Values estimated by a neural network for known or invented materials (not simulated directly)

1. LiNbO2(0001) (P63/mmc) on top of CuGaS2(110) (I-42d): ML-r2SCAN+rVV10 with HSE06 band edges valence band offset of the film with respect to the substrate 1.63 eV
2. tetragonal K5AgI4 (space group No. 87): ML-HSE electronic dielectric constant 3.10
3. double perovskite Ba2MgUO6(1 1 0): ML-RPBE RPBE-calculated oxygen adsorption energy ΔE_O* 2.33 eV
4. cubic Ir2MnAl(1 1 0) (space group No. 225): ML-r²SCAN DFT-r2SCAN adsorption energy of atomic oxygen -0.35 eV
5. Sc2LaSbN (space group P4/mmm): ML-r²SCAN bulk modulus 97 GPa
6. hexagonal ScTi2GeN2 (space group No. 186): ML-r²SCAN estimated band gap 0.00 eV
7. ilmenite-structured ZnTiO3(10−14)–Pb(001) interface: ML-r2SCAN+rVV10 (remark: this method failed a lab check) ideal work of separation (W_sep) 0.43 J/m^2
8. orthorhombic SrLaSbSe4 (space group No. 62): ML-r2SCAN+rVV10 bulk modulus 46.0 GPa
9. monoclinic TaCoO4 (space group No. 13), at a temperature of 300 K: ML-r2SCAN+U lattice contribution to thermal conductivity in the isotopically pure limit 17.3 W/(m K)
10. triclinic cobalt pyrovanadate (space group No. 1): ML-r2SCAN+U and HSE06 static dielectric constant ε_0 11.5
11. monoclinic RbInS2(1 1 0) (space group No. 14), from the bulk band edges: ML-r2SCAN+rVV10 ionization energy 5.06 eV
12. amorphous Si0.54La0.38Sc0.08OxNy (N/(N+O) = 0.15): ML-HSE (remark: a learned potential made the glass) estimated band gap E_g including band-tail states 4.71 eV
13. LaYO3/SrSnO3 heterojunction, pseudomorphic on SrTiO3(001): an ML model of a dielectric-dependent hybrid + SOC (remark: this method failed a lab check) conduction band offset of the second layer with respect to the first layer -3.08 eV
14. amorphous As12Ga12S48Se28: ML-r2SCAN+D3 (remark: a learned potential made the glass) ΔE_form -0.16 eV per atom
15. BeSn on amorphous Al2O3 with 4.5 O/nm² between them: ML-r²SCAN (remark: a learned potential made the glass; this method failed a lab check) EWF 4.09 eV
16. MgSnN2 (space group R-3m), (01-12) surface: an ML model of the study of adsorption in HSE06 (starting from r2SCAN's structures) E_ads(S) from HSE06 -0.67 eV